Estimates for ideal, clean interfaces

| compound | functional | remark | work of separation [J/m²] |
|---|---|---|---|
| LaCuOSe (101)/NaCl (100) | estimated r2SCAN+rVV10 | - | 0.5 |
| Fm-3m LaTe(100) on Pm-3m Sc3InN(100) | estimated r2SCAN+rVV10 | - | 1.7 |
| NbAs (001)/VRh3 (110) | estimated r2SCAN+rVV10 | - | 4.6 |
| Hf (10-10)/PtSe2 (0001) | estimated r2SCAN+rVV10 | - | 2.3 |
| TiAl (001)/TiO (001) | estimated r2SCAN+rVV10 | - | 3 |
| Cu (111)/SrZn2As2 (10-11) | estimated r2SCAN+rVV10 | this method failed a lab check: work of separation | 1.3 |
| Ag3PO4 (100)/SrHBr (001) | estimated r2SCAN+rVV10 | - | 0.8 |
| SnO2 (100)/RbTmS2 (10-11) | estimated r2SCAN+rVV10 | - | 0.7 |
| V3B2 (201)/orthorhombic SrZrO3 (001) | estimated r2SCAN+rVV10 | this method failed a lab check: work of separation | 2.6 |
| ScPt (110)/HfGe2 (010) | estimated r2SCAN+rVV10 | - | 2.6 |
| TiB2 (0001)/BaAg2 (011) | estimated r2SCAN+rVV10 | - | 2.3 |
| MnAs (10-10)/Tm (10-11) | estimated r2SCAN+rVV10 | - | 2.8 |
| TaRu (110)/TiN (100) | estimated r2SCAN+rVV10 | - | 3.1 |
| Ta2N (10-10)/Ta2O5 (100) | estimated r2SCAN+rVV10 | this method failed a lab check: work of separation | 2.6 |
| PrHg (100)/Bi2Se3O10 (100) | estimated r2SCAN+rVV10 | this method failed a lab check: work of separation | 5.1 |
| CaI2 (0001)/Sr2NBr (0001) | estimated r2SCAN+rVV10 | - | 0.2 |